# Machine-learning estimates for known or invented materials

amorphous La31.7Ta7.4O50.5N10.4 by ML-r²SCAN with HSE06's shift (remark: a learned potential made the glass; this method failed a lab check) => refractive index n at λ = 633 nm 2.193
a-(Ta2O5)0.389(SnO2)0.611 by ML-r²SCAN with HSE06's shift (remark: a learned potential made the glass; this method failed a lab check) => refractive index n at λ = 633 nm 2.067
a-(TiO2)0.52(GeO2)0.22(SiO2)0.16(ZnO)0.1 by ML-r²SCAN with HSE06's shift (remark: a learned potential made the glass; this method failed a lab check) => refractive index n at λ = 633 nm 2.020
a-Ga51Y13N24H12 (2.765 g/cm3) by ML-r²SCAN with HSE06's shift (remark: a learned potential made the glass; this method failed a lab check) => refractive index n at λ = 633 nm 2.83